Estimates for ideal, clean interfaces

{"formula": "cubic Fe(100) on a tetragonal MoO2(100) substrate", "xc": "estimated r2SCAN+rVV10", "ideal work of separation (W_sep) [J/m²]": 2.08}
{"formula": "rock-salt LaBi(100) on a tetragonal K2UO4(001) substrate", "xc": "estimated r2SCAN+rVV10", "remark": "this method failed a lab check: work of separation", "ideal work of separation (W_sep) [J/m²]": 0.37}
{"formula": "cubic Mg3NF3(100) on a rhombohedral NaInSe2(10-14) substrate", "xc": "estimated r2SCAN+rVV10", "ideal work of separation (W_sep) [J/m²]": 0.81}
{"formula": "Cmcm HfGe2(010) on Fm-3m HoTe(100)", "xc": "estimated r2SCAN+rVV10", "ideal work of separation (W_sep) [J/m²]": 1.59}
{"formula": "AlB2-type YbSi2(11-20) on an orthorhombic ScGe(001) substrate", "xc": "estimated r2SCAN+rVV10", "ideal work of separation (W_sep) [J/m²]": 1.57}
{"formula": "Tl(0001) coating on Sc2Si2O7(110)", "xc": "estimated r2SCAN+rVV10", "remark": "this method failed a lab check: a work of adhesion's change between two substrates", "separation work [J/m²]": 0.4}
{"formula": "mullite-type Bi2Al4O9(010) on a tetragonal ZnF2(100) substrate", "xc": "estimated r2SCAN+rVV10", "ideal work of separation (W_sep) [J/m²]": 0.51}
{"formula": "corundum-type Mg4Nb2O9(0001) on a tetragonal BiOF(001) substrate", "xc": "estimated r2SCAN+rVV10", "ideal work of separation (W_sep) [J/m²]": 0.8}
{"formula": "orthorhombic ScGe(010) on a hexagonal Zr5Si3(10-10) substrate", "xc": "estimated r2SCAN+rVV10", "ideal work of separation (W_sep) [J/m²]": 2.68}
{"formula": "layered LiNbO2(0001) on a tetragonal BaCu2O2(100) substrate", "xc": "estimated r2SCAN+rVV10", "ideal work of separation (W_sep) [J/m²]": 1.36}
{"formula": "P42/mnm MnO2(110) on I4/mcm Ba3TiS5(001)", "xc": "estimated r2SCAN+rVV10", "ideal work of separation (W_sep) [J/m²]": 1.42}
{"formula": "orthorhombic CaSO4(010) on a trigonal CaZn2P2(0001) substrate", "xc": "estimated r2SCAN+rVV10", "ideal work of separation (W_sep) [J/m²]": 0.31}
{"formula": "tetragonal CuAl2(110) on a hexagonal AuSn(10-10) substrate", "xc": "estimated r2SCAN+rVV10", "ideal work of separation (W_sep) [J/m²]": 1.67}
{"formula": "Immm V3B4(110) on P-4m2 InGaP2(100) [zincblende (110)]", "xc": "estimated r2SCAN+rVV10", "remark": "this method failed a lab check: work of separation", "ideal work of separation (W_sep) [J/m²]": 1.95}
{"formula": "rhombohedral Ti2O3(0001) on a hexagonal ZrNi3(10-10) substrate", "xc": "estimated r2SCAN+rVV10", "ideal work of separation (W_sep) [J/m²]": 2.89}
{"formula": "hexagonal Na3Sb(10-10) on a trigonal HfS2(0001) substrate", "xc": "estimated r2SCAN+rVV10", "ideal work of separation (W_sep) [J/m²]": 0.45}